Machine-learning estimates for materials that may not exist:

Calculations on Fr₃OsH₇ in Fmm2, No. 42 with ML-DFT-r2SCAN yield a vibrational Helmholtz free energy at 50 K of 126 meV atom⁻¹. With ML-DFT-r2SCAN, we obtain for Ni4C in P312 a largest local moment of 0.4 Bohr magnetons. With ML-DFT-r2SCAN, we obtain for Sc2FeInC in P4/mmm a longitudinal elastic wave velocity (v_l) of 6.2 km/s. With ML-r2SCAN shifted to the HSE06 gap, we obtain for CdBaO₂ in P312, No. 149 an absorption threshold for vertical transitions at α = 10 μm⁻¹ of 3.9 eV. With ML-DFT-r2SCAN, we obtain for La₂Ir₂Ag₃ in C2/m, No. 12 a DOS at E_F of 0.42 per eV per atom. Calculations on SrIn4GaGeN6 in P-1 (at 300 K) with ML-DFT-r2SCAN yield a median lifetime of the phonons responsible for heat conduction of 19 ps. With ML-DFT-r2SCAN, we obtain for Zr6Pd13Cd4 in Im-3m an average volume per atom of 18 A^3/atom. With ML-r2SCAN+rVV10, we obtain for BiOBr in P4/nmm, No. 129 (T = 300 K) a percentage of the inverse lifetime of heat-carrying phonons due to four-phonon collisions of 12. Calculations on MgBe₂P₂S₆O₂ in P2₁/c, No. 14 (T = 300 K) with ML-r2SCAN+U yield a percentage of κ_lat carried by phonon coherences of 7. Calculations on TiRh₂B₄ in Immm, No. 71 with ML-DFT-r2SCAN yield an elastic tensor component C66 of 172 GPa. Calculations on Pnma Co2Si(001) on Fm-3m LaSe(100) with ML-r2SCAN+rVV10 yield a contact potential difference (CPD) of 2.5 eV. Calculations on SrMg₂Pt₄Ge₄ in I4̄2m, No. 121 with ML-DFT-r2SCAN yield a resistivity–mean free path product (ρλ) of 28 ×10⁻¹⁶ Ω m². With ML-DFT-r2SCAN, we obtain for K₃NaCr₂Se₈ in P3̄m1, No. 164 a lattice contribution to the permittivity ε_latt of 4.4. Calculations on the (121) surface plane of Zr₅Ni₃Ge₃Ir₇ in P4/m, No. 83 with ML-DFT-r2SCAN yield a directionally averaged tensile surface stress of 2.8 N/m. With ML-r2SCAN+U+rVV10, we obtain for Ca(NH3)2Cl2 in C2/m a ρ_calc of 1.6 g/cm3. Calculations on K on the Ba site in BaF₂ in Fm3̄m, No. 225 with ML-DFT-HSE06 (remark: further charges may be stable) yield a (0/-) thermodynamic transition level below the conduction band edge of 6.7 eV.